Machine-learning estimates, not calculations

Q: What does estimated HSE06 give for Ta_i migration in Si (Fd-3m) (diamond-cubic, q=-1)?
A: The migration barrier is 2.29 eV.

Q: What does surrogate r2SCAN give for migration of the Sb_C–v_C pair in TiC (Fm-3m) (rock-salt)?
A: The migration barrier is 4.92 eV.